compound  symmetry  case  theory  result
AgInTeSe  Cc  -  ML-r2SCAN+rVV10  mean lattice thermal conductivity with one isotope of each element at 300 K by the Boltzmann equation in r2SCAN 0.90 W/(m K)
Zr3S3N2  No. 8  300 K  ML-r²SCAN  isotopically pure lattice thermal conductivity 8.8 W/(m K)
PbY4S7  No. 8  300 K  ML-r²SCAN  isotopically pure lattice thermal conductivity 1.24 W/(m K)
HgCd2Se3  Imm2  temperature: 300  ML-r2SCAN+rVV10  mean lattice thermal conductivity with one isotope of each element at 300 K by the Boltzmann equation in r2SCAN 1.01 W/(m K)
LiCdBeGaO4  No. 7  -  ML-r²SCAN  mean lattice thermal conductivity with one isotope of each element at 300 K by the Boltzmann equation in r2SCAN 9.4 W/(m K)
Na3ScTe2S  Fm-3m  at 300 K  ML-r2SCAN+rVV10  isotopically pure lattice thermal conductivity 1.42 W/(m K)
zinc antimony nitride  No. 36  -  ML-r2SCAN+rVV10  mean lattice thermal conductivity with one isotope of each element at 300 K by the Boltzmann equation in r2SCAN 40 W/(m K)
ZnInGaGeP4  No. 121  -  ML-r2SCAN+rVV10  mean lattice thermal conductivity with one isotope of each element at 300 K by the Boltzmann equation in r2SCAN 42 W/(m K)
manganese thiogallate  No. 111  300 K  ML-r²SCAN  isotopically pure lattice thermal conductivity 14.6 W/(m K)
KLi3SiO4  No. 87  temperature: 300  ML-r²SCAN  mean lattice thermal conductivity with one isotope of each element at 300 K by the Boltzmann equation in r2SCAN 2.98 W/(m K)
Li2Ba4OF8  No. 123  300 K  ML-r²SCAN  isotopically pure lattice thermal conductivity 2.48 W/(m K)
niobyl phosphate  No. 139  temperature: 300  ML-r²SCAN  mean lattice thermal conductivity with one isotope of each element at 300 K by the Boltzmann equation in r2SCAN 9.7 W/(m K)